Approximate values from a learned model for possibly hypothetical materials:

an ML model of a learned potential run on amorphous Si0.74Sr0.17Ta0.09OxNy (N/(N+O) = 0.05) finished: mass density = 3.2 g cm⁻³
ML-DFT (r2SCAN) run on CaF8Sr3 (space group Pm-3m) (remark: without LO-TO splitting) finished: highest-frequency Γ mode without LO–TO splitting = 354 cm-1
an ML model of the study of a defect (r2SCAN, against HSE06's band edges, with one trapped carrier's self-interaction removed) run on O6Si2Ti (space group P4_32_12), vacant oxygen site (remark: further charges may be stable) finished: defect formation enthalpy at mid-gap EF under the growth conditions most favourable to the defect = 1.4 eV
ML-hybrid DFT (HSE06) run on F7GaHf (10-1) (space group P2_1/c), from the bulk band edges finished: ionization potential (IP) = 12.1 eV
ML-DFT (r2SCAN) run on GaRuF6 (space group I-43m) finished: hole effective mass = 26 m_e
ML-DFT (r2SCAN) run on CsH6Rb2Sc (space group P1) finished: effective mass of electrons = 1.1 m_e
ML-r2SCAN with HSE06 band edges run on InAlN2 (space group Pmc21), Sn on In's site (remark: further charges may be stable) finished: (0/+1) charge transition level above the VBM = 2.5 eV
ML-r2SCAN+rVV10 run on Fm-3m LiF(100) on P213 OsSi(110) (remark: this method failed a lab check) finished: separation work = 0.4 J/m²
ML-r2SCAN+rVV10 with HSE06 band edges run on Pt(001) on TiO2(001) (brookite structure) finished: n-SBH = 1.1 eV
an ML model of a learned potential run on amorphous Ge23Se41Si12Te24 finished: mass density = 4.2 g cm⁻³
ML-r2SCAN with HSE06 band edges run on Hf3Si2 deposited on Ge (001) (remark: this method failed a lab check) finished: n-SBH = 0.5 eV
ML-r2SCAN with HSE06 band edges run on ReO3 deposited on Si (110), with segregated Er (remark: this method failed a lab check; 4f levels left out) finished: n-SBH = 0.4 eV